Learned estimates of DFT results for materials that may not exist (not first-principles results).

crystal	symmetry	method	energy of formation [eV/atom]
Cs2LiCuTe2	Ibam	ML-r²SCAN+rVV10	-0.96
In2MgS	P63/mmc	ML-r²SCAN+rVV10	-0.61